Throughout this document, values are a machine-learned model's estimates of what the named functional would produce, not calculations or measurements. Some random noise has been added.

The complex binding energy (sum of the two neutral formation energies minus that of the neutral pair) that ML-HSE06 assigns to the nearest-neighbour configuration of one Fe atom in place of a host In atom and a vacancy left by a missing Zn atom in crystalline InGaZnO4, with Ga and Zn ordered in rows is about 0.88 eV.
The predicted defect-pair binding energy for a pair of adjacent defects in zinc-blende CdTe comprising H on the Te sublattice and one Na atom in an interstitial position (remark: all defects neutral), using ML-HSE06, is about 1.0 eV.
For a system consisting of Sc2O3 with the Au_i defect sitting right next to one Zn atom in an interstitial position (remark: all defects neutral), the ML-HSE06 pairwise binding energy is 2.4 eV.
Going by ML-HSE06, the pair dissociation energy (energy needed to split the neutral pair into isolated neutral defects) for an adsorbed vanadium atom in the first coordination shell of O occupying one Se site in monolayer WSe2 should be -0.06 eV.
Applied to a complex of the S_Te substitutional defect and an extra Nb atom between lattice sites at nearest-neighbour separation in ZnTe, ML-HSE06 gives the neutral binding energy (referenced to the two isolated neutral defects, positive if pairing is favoured) as about 0.4 eV.
With exchange and correlation described by ML-HSE06, the complex binding energy (sum of the two neutral formation energies minus that of the neutral pair) for one Co atom in an interstitial position and an empty Si lattice site in adjacent positions in the 3C-SiC lattice is 6.88 eV.
With exchange and correlation described by ML-HSE06, the binding energy (cost of moving the two defects far apart, all species neutral) for the first-neighbour pair formed by the Cl_i defect and Mn on the B sublattice in zinc-blende BAs is 1.5 eV.
